Machine-learning estimates, not calculations

estimated DFT-HSE06 run on GaP (F-43m), Sn migration by the interstitial mechanism, zinc-blende, charge 0 finished: migration barrier = 0.89 eV
ML-estimated DFT-HSE06 run on monoclinic hafnium oxide (P2₁/c), Si on the O site paired with Mg on the Hf site (remark: shallow levels aren't counted) finished: (2+/0) level relative to the valence band maximum = 3.37 eV
ML-estimated DFT-HSE06 run on α-quartz silica (P3₂21), Be at an interstitial site paired with As on the Si site finished: association energy (energy released on pairing) for As_Si′ + Beᵢ•• ⇌ (As_Si-Beᵢ)• = 4.23 eV
ML-estimated DFT-r2SCAN run on gallium antimonide (GaSb), Pᵢ migration, q = -1 finished: migration barrier = 0.76 eV